Surrogate-model predictions

formula, case, functional, remark, result
α-Al2O3, As_O-K_Al complex, ML-HSE06, shallow levels aren't counted, transition level for +4/+3 relative to the VBM 1.01 eV
monoclinic HfO2, missing O atom beside Fe replacing a Hf atom, ML-HSE06, shallow levels aren't counted, E(+1/0) − E_VBM 2.51 eV
beta-Si3N4, complex of an Ag_Si substitution and Li substituting for Si, surrogate HSE06, shallow levels aren't counted, transition level above valence band (-1/-2) 1.63 eV
zincite (ZnO), nearest-neighbor pair of a H_i interstitial and substitutional Ge on the Zn sublattice, ML-predicted HSE06, shallow levels aren't counted, (+3/+1) level measured from the valence band maximum 1.65 eV